| compound | functional | remark | static dielectric constant |
|---|---|---|---|
| a-Al₆₆H₂₇N₇ (2.355 g/cc) | ML-DFT-r2SCAN | a learned potential made the glass | 14.9 |
| amorphous Zr63Al22Si12Hf3 oxynitride with 36% N | ML-DFT-r2SCAN | a learned potential made the glass | 21.0 |
| a-Si₀.₆₅Sr₀.₃₅OxNy (N/(N+O) = 0.72) | ML-DFT-r2SCAN | a learned potential made the glass | 10.9 |
| a-Pb₀.₃₈Hf₀.₃₄Al₀.₂₈O₁.₄₈ | ML-DFT-r2SCAN | a learned potential made the glass | 17.7 |
| a-Ta₀.₆₅Ti₀.₂₁Ba₀.₁₄O₂.₁₈₅ | ML-DFT-r2SCAN | a learned potential made the glass | 19.9 |
| a-In₀.₇₁Zn₀.₁₆Sn₀.₁₃O₁.₄₈₅ | ML-DFT-r2SCAN | a learned potential made the glass | 15.8 |
| a-Te₀.₆₇Ti₀.₃₃O₂ | ML-DFT-r2SCAN | a learned potential made the glass | 24.1 |
| a-B–C–H (38 at.% B, 23 at.% C and 39 at.% H, 2.160 g/cc) | ML-DFT-r2SCAN | a learned potential made the glass | 9.0 |